These calculated values have been blurred a little, so none is exact

Ga occupying one In site as a nearest neighbour of the F_i defect in bixbyite In2O3 [Ia-3] was studied in approximate HSE06 (remark: Ga_In–F_i(+2) can rearrange into a lower defect; Ga_In–F_i(+1) can rearrange into a lower defect; Ga_In–F_i(+1) is lower with its parts further apart; Ga_In–F_i can rearrange into a lower defect), where its +2/+1 thermodynamic level below the CBM equals 2.01 eV. A single Ca atom replacing Al directly beside the Cl_O substitutional defect in α-Al2O3 [R-3c] was studied in approximate HSE06, where its energy gain upon Ca_Al(+1) + Cl_O(+1) → Ca_Al–Cl_O(+2) equals 0.15 eV. The Ti-on-Hf substitution next to the Mg-on-Hf substitution in monoclinic HfO2 was studied in approximate HSE06 (remark: Mg_Hf–Ti_Hf(-4) may not be converged), where its stabilization energy of the pair in Mg_Hf(-2) + Ti_Hf(-2) → Mg_Hf–Ti_Hf(-4) equals -0.86 eV. Within approximate HSE06, a complex of S at a site normally held by O and an interstitial Li atom at nearest-neighbour separation in β-Ga2O3 is found to have an equilibrium binding energy at mid-gap of 0.14 eV. Within approximate HSE06, Ga on the Si sublattice adjacent to the F-on-C substitution in 4H-SiC is found to have a ε(+2/0) − E_V of 1.02 eV. Within approximate HSE06, the B_C-C_i pair in diamond is found to have a fixed-charge binding energy (q = 0) of 1.73 eV. The Mg-on-Hf substitution paired with one Ta atom in place of a host Hf atom at nearest-neighbour distance in HfZrO4 [Pc] (an ordered alloy) was studied in approximate HSE06 (remark: some electrons of Mg_Hf–Ta_Hf(-5) may be the host's own; Mg_Hf–Ta_Hf(-5) may not be converged), where its -2/-5 charge-state transition energy above the VBM equals 5.77 eV. Within approximate HSE06, the nearest-neighbour configuration of the Cd-on-Ga substitution and Zn occupying one Ga site in wurtzite GaN is found to have a transition level above valence band (-1/-2) of 1.13 eV.